A fitted model's guesses for known or invented materials (not first-principles results):

crystal & space group & theory & resistivity times mean free path [×10⁻¹⁶ Ω m²] \\
\hline
Ta2NiRh6 & C2/m & ML-r2SCAN & 12.5 \\
PdAg4Rh3 & C2/m & ML-r2SCAN & 11.6 \\
Sr2YZn4Si4 & Immm & ML-r2SCAN & 24.3 \\
Sr2La16YBi2Au13 & R-3 & ML-r2SCAN+rVV10 & 38.6 \\
CaLaAl4PdRh & Amm2 & ML-r2SCAN & 16.6 \\
Mg3Pt5Ag & P6_3/mcm & ML-r2SCAN & 14.0 \\
PtZnSn & F-43m & ML-r2SCAN & 8.7 \\
Zr2ZnSb & P2_1/m & ML-r2SCAN & 19.6 \\
Ti5Ge3 & P6_3/mcm & ML-r2SCAN & 23.2 \\
BaPtMg2 & R-3m & ML-r2SCAN & 19.1 \\
Ba7Nb5Te15 & P6_3/mmc & ML-r2SCAN+rVV10 & 151 \\
Ba3La2Sc4Si6Pt9Au6 & R-3m & ML-r2SCAN & 28.2 \\
Y2ZrSn9 & P4/mmm & ML-r2SCAN & 11.7 \\
Hf4FeCoB2 & Pm & ML-r2SCAN & 24.3 \\
Ce3Ni7Si4 & C2/m & ML-r2SCAN & 25.1 \\
Sr4YTe5 & I4/mmm & ML-r2SCAN+rVV10 & 64.0 \\